Estimated by a model fitted to DFT

* Li (110)/LaVO4 (001) interface: ML-r2SCAN+rVV10 (remark: this method failed a lab check: work of separation) W_sep 1.5 J m-2
* P4/nmm HfSiS(001) on Pm-3m BaNbO3(100): ML-r2SCAN+rVV10 W_sep 1.2 J m-2
* BiInO3 (110)/GaAs (100) interface: ML-r2SCAN+rVV10 W_sep 0.9 J m-2
* P-62m Pt2Ge(10-11) on I4/mcm BaTe2(112): ML-r2SCAN+rVV10 (remark: this method failed a lab check: work of separation) W_sep 1.4 J m-2
* Pb (111) deposited on Re-terminated ReB2 (0001) (rhenium diboride structure): ML-r2SCAN+rVV10 (remark: this method has passed no lab check, and failed one on pairs that react) W_sep 2.5 J m-2
* TaSe3 (10-1)/Cs2SnCl6 (111) interface: ML-r2SCAN+rVV10 (remark: this method failed a lab check: work of separation) W_sep 0.2 J m-2
* V (110) deposited on VC (110) (rock salt structure): ML-r2SCAN+rVV10 (remark: this method has passed no lab check, and failed one on pairs that react) W_sep 6.2 J m-2
* LaOBr (001)/SiC2N4 (100) interface: ML-r2SCAN+rVV10 W_sep 0.7 J m-2